A fitted model's guesses for materials that may not exist:

When orthorhombic BaI<sub>2</sub>(100) with an orthorhombic CuSbS<sub>2</sub>(001) overlayer is calculated with ML-r2SCAN+rVV10 with HSE06 band edges, the band offset VBM(CuSbS<sub>2</sub>) − VBM(BaI<sub>2</sub>) is 1.09 eV.
When a Cs2PtCl6(111)/Rb2PtS2(013) stack is calculated with ML-r2SCAN+rVV10 with HSE06 band edges, the band offset VBM(Cs<sub>2</sub>PtCl<sub>6</sub>) − VBM(Rb<sub>2</sub>PtS<sub>2</sub>) is -2.13 eV.